Formula & Space group & Method & Predicted E$_{onset}$ − E$_{g}$ [eV] \\
\hline
Cr$_{2}$O$_{4}$Pb & Pnma & ML-r²SCAN shifted to the HSE06 gap & 0.29 \\
La2ScTaO7 & Imma & ML-r²SCAN shifted to the HSE06 gap & 0.30 \\
CeCrF6 & R-3 & ML-r²SCAN+U shifted to the HSE06 gap & 0.29 \\
Ag$_{3}$CuNa$_{12}$S$_{2}$Se$_{6}$ & R-3c & ML-r²SCAN shifted to the HSE06 gap & 0.29 \\
Hf$_{2}$K$_{2}$MgSe$_{6}$ & C2/m & ML-r²SCAN+rVV10 shifted to the HSE06 gap & 0.69 \\
B$_{6}$O$_{18}$RhSr$_{7}$ & R-3 & ML-r²SCAN shifted to the HSE06 gap & 0.08 \\
AsF$_{8}$Li$_{2}$Mn$_{3}$ & Amm2 & ML-r²SCAN+U shifted to the HSE06 gap & 0.26 \\
LiNpS$_{4}$Y & R-3c & ML-r²SCAN+rVV10 shifted to the HSE06 gap & 0.16 \\
Sc2Nb2ZnCrFe2O13 & P212121 & ML-r²SCAN+U shifted to the HSE06 gap & 0.09 \\
BiBr$_{6}$Na$_{2}$Tl & R3 & ML-r²SCAN+rVV10 shifted to the HSE06 gap & 0.07 \\
Hg$_{5}$Na$_{2}$O$_{14}$Si$_{4}$ & C2/m & ML-r²SCAN shifted to the HSE06 gap & 0.69 \\
YIn3O6 & R-3 & ML-r²SCAN shifted to the HSE06 gap & 0.31 \\
BaMoO$_{4}$ & I4$_{1}$/a & ML-r²SCAN shifted to the HSE06 gap & 0.09 \\
AlO$_{6}$ThV & Pca2$_{1}$ & ML-r²SCAN+U shifted to the HSE06 gap & 0.12 \\
H$_{16}$C$_{12}$NClO$_{6}$ & P-1 & ML-r²SCAN+rVV10 shifted to the HSE06 gap & 0.04 \\
Ca2CoMoO6 & P-1 & ML-r²SCAN+U shifted to the HSE06 gap & 0.23 \\
K$_{2}$O$_{14}$Te$_{2}$U$_{3}$ & P-1 & ML-r²SCAN shifted to the HSE06 gap with spin–orbit coupling & 0.12 \\
As$_{2}$BaO$_{8}$V & P2$_{1}$/c & ML-r²SCAN+U shifted to the HSE06 gap & 0.15 \\
C$_{20}$H$_{14}$MnS$_{10}$ & P-1 & ML-r²SCAN+rVV10 shifted to the HSE06 gap & 0.04 \\
Rb3Na3H12Ir2 & Cm & ML-r²SCAN shifted to the HSE06 gap & 0.34 \\
Na2LaIO6 & Fm-3m & ML-r²SCAN shifted to the HSE06 gap & 0.93 \\
K2BaBiH & P4/mmm & ML-r²SCAN+rVV10 shifted to the HSE06 gap & 0.22 \\
BaFeAg2At2HPb & C2/m & ML-r²SCAN+rVV10 shifted to the HSE06 gap & 0.23 \\
MnO$_{2}$Sr & C2/m & ML-r²SCAN+U shifted to the HSE06 gap & 0.55 \\